Task: estimate the ML-r2SCAN+rVV10 result for the (11-20) surface plane of rhombohedral Sc$_{12}$V$_{8}$C$_{19}$ (R3m).
Answer: work function 3.58 eV

Task: estimate the ML-DFT (r2SCAN) result for the (010) surface plane of orthorhombic CaCoB$_{4}$ (Cmmm).
Answer: work function 2.86 eV